Estimated by a model fitted to DFT

According to ML-r2SCAN, Ga on interstitial sites carrying total charge -1 in Y2O3 (bixbyite) has a long-range migration barrier of 0.99 eV.
According to ML-r2SCAN, the interstitial H atom in charge state +1 in zinc-blende ZnTe has an energy barrier for diffusion (excluding formation) of 0.51 eV.
According to estimated r2SCAN, vacancy-mediated Hf diffusion in GaSb [F-43m] (zinc-blende, on Ga's site, paired with a vacancy of Ga, charge -2) has a migration energy of 1.9 eV.
According to estimated r2SCAN, interstitially diffusing Li [+1] in ZnS [F-43m] (zinc-blende) has an energy barrier for diffusion (excluding formation) of 0.58 eV.
According to estimated r2SCAN, La migration by the interstitial mechanism in ZrSiO4 [I41/amd] (zircon-type, charge +3) has a long-range migration barrier of 1.41 eV.
According to ML-r2SCAN, P migration by the interstitial mechanism in ZnO [P63mc] (wurtzite, charge +1) has a rate-limiting migration barrier of 1.21 eV.
At the surrogate r2SCAN level, Zr substituting C and migrating via a C vacancy in TaC (rock-salt) shows a rate-limiting migration barrier of 6.04 eV.
According to surrogate r2SCAN, N atom at an interstitial site in hcp Co has a migration barrier of 1.12 eV.
At the ML-predicted r2SCAN level, F migration by the interstitial mechanism in MoS2 [P63/mmc] (bulk 2H, charge +1) shows a migration energy of 1.12 eV.
According to estimated r2SCAN, interstitial B in charge state +1 in Ga2O3 (β-phase) has a rate-limiting migration barrier of 1.32 eV.
At the ML-estimated r2SCAN level, interstitially diffusing I, q = -1 in wurtzite AlN shows a migration barrier of 1.28 eV.
At the estimated r2SCAN level, In migration by the vacancy mechanism in ZrO2 [P42/nmc] (tetragonal, on Zr's site, paired with a vacancy of Zr, charge -5) shows a diffusion barrier of 2.7 eV.
According to surrogate r2SCAN, Mo interstitial in the +3 charge state in WS2 (bulk 2H) has an activation energy for migration of 1.38 eV.
At the ML-predicted HSE06 level, vacancy-assisted Ni on Ga sites (with V_Ga) in the -3 charge state in wurtzite GaN shows a diffusion barrier of 2.19 eV.
At the estimated r2SCAN level, the -1 state of the interstitial P atom in germanium shows a migration barrier of 0.66 eV.
According to surrogate r2SCAN, the 0 state of the interstitial Be atom in zinc-blende AlAs has a migration enthalpy of 0.63 eV.